Tl2SrTe2 [R-3m] | ML-r2SCAN meta-GGA | ΔH_f: -1.02 eV/atom
BaSrCa2Fe [Pmc2_1] | ML-r2SCAN meta-GGA | ΔH_f: 0.19 eV/atom